Predictions of a model fitted to DFT for real and hypothetical materials

## Pb (001) on top of W-terminated W2B (001)
ML-r2SCAN+rVV10 results
remark: this method failed a lab check
W_sep: 2.43 J/m^2

## BaF2 (barium fluoride) (space group Pmmn), at 300 K
ML-r2SCAN results
isotopically pure lattice thermal conductivity: 2.91 W m-1 K-1

## Sc2Ru5B2As (space group R3m), (12-32) surface
ML-r2SCAN results
specific surface energy: 2.24 J/m^2

## FeSn (10-10)/CuBSe2 (101) interface, lattice match 2
ML-r2SCAN+rVV10 results
remark: this method failed a lab check
W_sep: 1.47 J/m^2

## SnZrO4 (space group Cmmm), Sc-for-Sn substitution (Sc_Sn)
an ML model of the study of a defect (r2SCAN, against HSE06's band edges) results
remark: further charges may be stable
ΔEf of the defect at midgap under optimal growth conditions for its formation: 0.57 eV

## (103)-oriented V3Al4NbSi2C9 surface (space group I-4)
ML-r2SCAN results
specific surface energy: 2.04 J/m^2

## Pd5B2 deposited on Si (100), with F segregated at the interface
ML-r2SCAN with HSE06 band edges results
remark: this method failed a lab check
electron Schottky barrier: 0.62 eV

## Pt4Pd3Ag (space group C2/m)
ML-HSE06 results
predicted band-gap energy: 0.00 eV

## Nb (110) on top of Mo2N (100)
ML-r2SCAN+rVV10 results
remark: this method failed a lab check
W_sep: 4.30 J/m^2

## (101)-oriented Cu2BaO2 surface (space group I41/amd)
ML-r2SCAN results
specific surface energy: 0.78 J/m^2

## SrFe2O(BO3)2 (space group R32)
ML-r2SCAN+U and HSE06 results
static dielectric constant κ: 6.6

## Au3La2Tb (space group Cmmm)
ML-r2SCAN results
remark: 4f levels left out
predicted band-gap energy: 0.00 eV

## Hf6Te3Pt3Se2 (space group P63/mcm)
ML-PBEsol results
modulus of rigidity: 36.8 GPa

## InAs/AlGaAs (Al fraction 0.6875) (substrate: GaAs(001))
ML-HSE06+SOC results
remark: this method failed a lab check
valence band discontinuity ΔEv (positive if higher in InAs): 0.71 eV

## BaWO4 (001) covered by Mg2Ge (110)
ML-r2SCAN+rVV10 with HSE06 band edges results
valence band discontinuity ΔEv (positive if higher in Mg2Ge): 5.23 eV

## Zr3Mg3CaBaO11 (space group P4/mmm)
ML-r2SCAN results
modulus of rigidity: 99 GPa